glassy As0.09Sb0.1Se0.81
functional: ML-DFT-HSE06
remark: a learned potential made the glass
estimated Eg (without band tails): 1.84 eV

glassy silicon scandium aluminum oxynitride (Sc/(Si+Sc+Al) = 0.33, Al/(Si+Sc+Al) = 0.25, N/(N+O) = 0.25)
functional: ML-DFT-r2SCAN
remark: a learned potential made the glass
estimated band gap including tail states: 3.25 eV

glassy silicon yttrium aluminum oxynitride (Y/(Si+Y+Al) = 0.25, Al/(Si+Y+Al) = 0.22, N/(N+O) = 0.31)
functional: ML-DFT-r2SCAN
remark: a learned potential made the glass
estimated band gap including tail states: 3.59 eV

amorphous Al44La33Si23 oxide
functional: ML-DFT-HSE06
remark: a learned potential made the glass
estimated band gap including tail states: 5.49 eV